Please note that all values here are machine-learned estimates of the indicated method's results, not actual calculations or measurements. Some random noise has been added.

Going by ML-estimated HSE06, the pair binding energy (neutral charge states, negative if unbound) for an extra Cu atom between lattice sites in the first coordination shell of Mo at an interstitial site in wurtzite ZnO should be 1.3 eV.
With the ML-estimated HSE06 functional, the pair stabilization energy (energy saved by combining two neutral defects into a neutral complex) for the Mo_i defect adjacent to one Mo atom in an interstitial position in BN (P63/mmc) works out to about 1.9 eV.
Estimated pair binding energy for O substituting for Se with the Ti-on-W substitution as its nearest neighbour in WSe2 (P63/mmc) (remark: all defects neutral) (ML-estimated HSE06): 0.5 eV.
Next is the nearest-neighbour pair of the Sb-on-N substitution and an empty N lattice site in Si3N4 (P63/m), where ML-estimated HSE06 puts the neutral-state binding energy at 1.0 eV.
The entry for the first-neighbour pair formed by substitutional Mg on the In site and a single Cr atom replacing In in In2O3 records the ML-estimated HSE06 neutral binding energy (referenced to the two isolated neutral defects, positive if pairing is favoured) as 1.4 eV.
Estimated pairing energy (isolated neutral defects minus neutral pair, positive if bound) for an extra Al atom between lattice sites adjacent to an interstitial Fe atom in GaAs (ML-estimated HSE06): 1.5 eV.
When the 1NN complex of the Ti-on-In substitution with a single As atom replacing P in zinc-blende InP is treated with ML-estimated HSE06, the neutral binding energy (referenced to the two isolated neutral defects, positive if pairing is favoured) is 0.4 eV.
